amorphous Ge51Co49 oxynitride with 18% N / ML-r²SCAN (remark: a learned potential made the glass) / predicted electronic band gap taking tail states into account: 2.53 eV
non-crystalline SiYON (33.1 at.% Si, 2.1 at.% Y, 55.7 at.% O and 9.1 at.% N) / ML-HSE (remark: a learned potential made the glass) / predicted electronic band gap taking tail states into account: 4.96 eV
amorphous Ta54Sc22Ge18Y6 oxynitride with 17% N / ML-HSE (remark: a learned potential made the glass) / predicted electronic band gap taking tail states into account: 3.89 eV
amorphous Sb61La31Y8 oxide / ML-HSE (remark: a learned potential made the glass) / predicted electronic band gap taking tail states into account: 4.10 eV
non-crystalline silicon lanthanum tantalum titanium oxide (La/(Si+La+Ta+Ti) = 0.33, Ta/(Si+La+Ta+Ti) = 0.19, Ti/(Si+La+Ta+Ti) = 0.12) / ML-r²SCAN (remark: a learned potential made the glass) / predicted electronic band gap taking tail states into account: 3.61 eV
non-crystalline lanthanum silicon oxide (Si/(La+Si) = 0.32) / ML-r²SCAN (remark: a learned potential made the glass) / predicted electronic band gap taking tail states into account: 4.29 eV
amorphous Al37Y36Sb27 oxide / ML-r²SCAN (remark: a learned potential made the glass) / predicted electronic band gap taking tail states into account: 3.53 eV
amorphous Si54Te32Sb14 / ML-r²SCAN+D3 (remark: a learned potential made the glass) / predicted gap without tail states: 1.24 eV
non-crystalline Se-As-Ge-Si (15 at.% As, 10 at.% Ge and 9 at.% Si, balance Se) / ML-r²SCAN+D3 (remark: a learned potential made the glass) / predicted gap without tail states: 1.88 eV
non-crystalline silicon tantalum yttrium oxide (Ta/(Si+Ta+Y) = 0.24, Y/(Si+Ta+Y) = 0.08) / ML-HSE (remark: a learned potential made the glass) / predicted electronic band gap taking tail states into account: 5.23 eV
amorphous As70Ta30 oxide / ML-HSE (remark: a learned potential made the glass) / predicted electronic band gap taking tail states into account: 4.49 eV
non-crystalline Ga-Se-Ge-Si (20 at.% Se, 15 at.% Ge and 9 at.% Si, balance Ga) / ML-r²SCAN+D3 (remark: a learned potential made the glass) / predicted gap without tail states: 1.58 eV
non-crystalline silicon yttrium titanium oxide (Y/(Si+Y+Ti) = 0.26, Ti/(Si+Y+Ti) = 0.05) / ML-r²SCAN (remark: a learned potential made the glass) / predicted electronic band gap taking tail states into account: 3.70 eV
non-crystalline aluminum lanthanum silicon titanium oxide (La/(Al+La+Si+Ti) = 0.18, Si/(Al+La+Si+Ti) = 0.05, Ti/(Al+La+Si+Ti) = 0.04) / ML-r²SCAN (remark: a learned potential made the glass) / predicted electronic band gap taking tail states into account: 3.58 eV
non-crystalline SiYTiON (24.6 at.% Si, 8.5 at.% Y, 2.5 at.% Ti, 59.2 at.% O and 5.2 at.% N) / ML-HSE (remark: a learned potential made the glass) / predicted electronic band gap taking tail states into account: 4.18 eV
non-crystalline SiAlYON (22.2 at.% Si, 10.5 at.% Al, 3.6 at.% Y, 59.8 at.% O and 3.8 at.% N) / ML-HSE (remark: a learned potential made the glass) / predicted electronic band gap taking tail states into account: 5.17 eV
non-crystalline Ga-Ge-Sb (35 at.% Ge and 20 at.% Sb, balance Ga) / ML-HSE (remark: a learned potential made the glass) / predicted gap without tail states: 1.57 eV
non-crystalline Si-Sb-Se (26 at.% Sb and 22 at.% Se, balance Si) / ML-HSE (remark: a learned potential made the glass) / predicted gap without tail states: 1.66 eV
non-crystalline S-Ta-Ge (18 at.% Ta and 15 at.% Ge, balance S) / ML-HSE (remark: a learned potential made the glass) / predicted gap without tail states: 2.60 eV
non-crystalline Ge-Te-As-S-Sb (25 at.% Te, 24 at.% As, 8 at.% S and 4 at.% Sb, balance Ge) / ML-HSE (remark: a learned potential made the glass) / predicted gap without tail states: 1.38 eV
non-crystalline SiAlON (28.1 at.% Si, 7.9 at.% Al, 55.6 at.% O and 8.3 at.% N) / ML-HSE (remark: a learned potential made the glass) / predicted electronic band gap taking tail states into account: 5.17 eV
amorphous As61Ta31La8 oxynitride with 20% N / ML-HSE (remark: a learned potential made the glass) / predicted electronic band gap taking tail states into account: 3.49 eV
non-crystalline Te-As-Se-Si (23 at.% As, 22 at.% Se and 8 at.% Si, balance Te) / ML-r²SCAN+D3 (remark: a learned potential made the glass) / predicted gap without tail states: 1.21 eV
non-crystalline Te-Se-Ge-S (16 at.% Se, 9 at.% Ge and 8 at.% S, balance Te) / ML-r²SCAN+D3 (remark: a learned potential made the glass) / predicted gap without tail states: 1.03 eV